Properties predicted by machine learning for possibly hypothetical materials:

Task: estimate the ML-r2SCAN result for Ca3Nb2Co2AgIr8 (P1).
Answer: cohesive energy per atom with spin-orbit coupling (SOC) 5.55 eV per atom

Q: What does ML-r2SCAN give for Sr2Au9Zn3 (C222)?
A: The cohesive energy per atom with spin-orbit coupling (SOC) is 3.34 eV per atom.

Q: What does ML-r2SCAN give for FePd6Te2 (C2/m)?
A: The cohesive energy per atom with spin-orbit coupling (SOC) is 3.92 eV per atom.

Q: What does ML-r2SCAN give for Na6ZnNi2Sn6 (I-4)?
A: The cohesive energy per atom with spin-orbit coupling (SOC) is 2.49 eV per atom.

Q: What does ML-r2SCAN give for NiRuSb4 (P2/m)?
A: The cohesive energy per atom with spin-orbit coupling (SOC) is 3.65 eV per atom.

Q: What does ML-r2SCAN give for Ce8O3Ti16 (P-1)?
A: The cohesive energy per atom with spin-orbit coupling (SOC) is 4.84 eV per atom.

Task: estimate the ML-r2SCAN result for AuBiPb2S5 (Cmc21).
Answer: cohesive energy per atom with spin-orbit coupling (SOC) 2.95 eV per atom

Q: What does ML-r²SCAN+rVV10 give for KCdCl3 (potassium trichlorocadmate) (Pnma)?
A: The cohesive energy per atom with spin-orbit coupling (SOC) is 3.00 eV per atom.

Q: What does ML-r²SCAN+rVV10 give for AlAs3Th4 (P2/c)?
A: The cohesive energy per atom with spin-orbit coupling (SOC) is 5.78 eV per atom.

Q: What does ML-r²SCAN+rVV10 give for CuMn2Br4 (Fd-3m)?
A: The cohesive energy per atom with spin-orbit coupling (SOC) is 3.23 eV per atom.

Q: What does ML-r2SCAN give for CuRuSi2Y (I-4m2)?
A: The cohesive energy per atom with spin-orbit coupling (SOC) is 5.39 eV per atom.

Q: What does ML-r²SCAN+rVV10 give for AsSb3ScZr24 (P42/mmc)?
A: The cohesive energy per atom with spin-orbit coupling (SOC) is 5.61 eV per atom.